Surrogate-model predictions

Crystal	Theory	Work of separation W_sep [J m-2]
Fm-3m Ca (111)/Pm-3m TbHg (111) interface	ML-estimated r2SCAN+rVV10	1.57